Properties predicted by machine learning for known or invented materials (not simulated directly).

Q: What does ML-r²SCAN give for Rh4Ba3Ge (Im-3m)?
A: The estimated energy gap is 0.00 eV.

Q: What does ML-r²SCAN give for In3Pt2Sr2 (#63)?
A: The estimated energy gap is 0.00 eV.